Machine-learning estimates, not calculations

compound & functional & work of separation [J/m²] \\
\hline
Fm$\bar{3}$m NaH(100) covered by Pnma NaMgF$_3$(010) & surrogate r2SCAN+rVV10 & 0.46 \\